Estimated by a model fitted to DFT

film of orthorhombic Pt2Ge3(100) on W5Si3-type pentavanadium trisilicide (101) | ML-estimated r2SCAN+rVV10 | work of interfacial separation: 3.7 J/m2
film of monoclinic Pt5Se4(001) on body-centered cubic niobium(110) | ML-estimated r2SCAN+rVV10 | work of interfacial separation: 3.38 J/m2
film of monoclinic tantalum oxynitride (100) on monoclinic zinc metasilicate (110) | ML-estimated r2SCAN+rVV10 | work of interfacial separation: 1.3 J/m2
Fd-3m LaRh2(111) on Fm-3m LaH2(111) | ML-estimated r2SCAN+rVV10 | work of interfacial separation: 1.82 J/m2
film of fcc copper(111) on cubic ScPt3(110) | ML-estimated r2SCAN+rVV10 | work of interfacial separation: 3.72 J/m2
film of cubic Nb3Pt(110) on rhombohedral RbTbS2(10-14) | ML-estimated r2SCAN+rVV10 (remark: this method failed a lab check: work of separation) | work of interfacial separation: 1.73 J/m2
Pnma YF3(101) on I41/a CaZnF4(112) | ML-estimated r2SCAN+rVV10 | work of interfacial separation: 0.93 J/m2
Pnnm PtGe2(010) on P6/mmm BaAg5(0001) | ML-estimated r2SCAN+rVV10 | work of interfacial separation: 1.72 J/m2
film of orthorhombic palladium monogermanide (101) on rhombohedral Sb2TeSe2(0001) | ML-estimated r2SCAN+rVV10 (remark: this method failed a lab check: work of separation) | work of interfacial separation: 0.81 J/m2
film of rhombohedral sodium bifluoride (01-12) on orthorhombic bismuth niobate (010) | ML-estimated r2SCAN+rVV10 | work of interfacial separation: 0.38 J/m2
film of B2 PrCd(111) on rhombohedral nickel subsulfide (10-11) | ML-estimated r2SCAN+rVV10 | work of interfacial separation: 2.52 J/m2
film of hexagonal cadmium sulfide (11-20) on cubic sodium sulfide (110) | ML-estimated r2SCAN+rVV10 | work of interfacial separation: 0.52 J/m2
Fm-3m Ag(111) on C2/c MgGeO3(110) | ML-estimated r2SCAN+rVV10 (remark: this method failed a lab check: work of separation) | work of interfacial separation: 0.64 J/m2
film of orthorhombic CaAg(010) on orthorhombic iron carbide (010) | ML-estimated r2SCAN+rVV10 | work of interfacial separation: 2.28 J/m2
Fm-3m LaTe(100) on P4/mmm NbRu(111) | ML-estimated r2SCAN+rVV10 | work of interfacial separation: 2.26 J/m2
Fd-3m MgCu2(110) on Fm-3m Co2FeAl(110) | ML-estimated r2SCAN+rVV10 | work of interfacial separation: 3.18 J/m2
P4/nmm Ta2Se(001) on P4/mcc TaTe4(100) | ML-estimated r2SCAN+rVV10 | work of interfacial separation: 0.36 J/m2
film of D03-ordered triiron aluminide (100) on face-centered cubic gold(100) | ML-estimated r2SCAN+rVV10 | work of interfacial separation: 3.88 J/m2
film of CrB-type tantalum monoboride (001) on cubic ytterbium(110) | ML-estimated r2SCAN+rVV10 | work of interfacial separation: 2.35 J/m2
K-terminated potassium magnesium fluoride (001) (cubic perovskite type) covered by platinum(111) | ML-estimated r2SCAN+rVV10 (remark: this method failed a lab check: a work of adhesion's change between two substrates) | work of separation (WoS): 0.38 J/m2
film of L12 VRh3(110) on cubic Cu3VS4(110) | ML-estimated r2SCAN+rVV10 (remark: this method failed a lab check: work of separation) | work of interfacial separation: 2.85 J/m2
film of CuAu-type NbIr(100) on cubic iridium(110) | ML-estimated r2SCAN+rVV10 | work of interfacial separation: 5.67 J/m2
Fm-3m Ag(100) on Pnma PrScO3(101) | ML-estimated r2SCAN+rVV10 (remark: this method failed a lab check: work of separation) | work of interfacial separation: 0.98 J/m2
film of CsCl-type YbPd(111) on orthorhombic trinickel boride (001) | ML-estimated r2SCAN+rVV10 | work of interfacial separation: 3.37 J/m2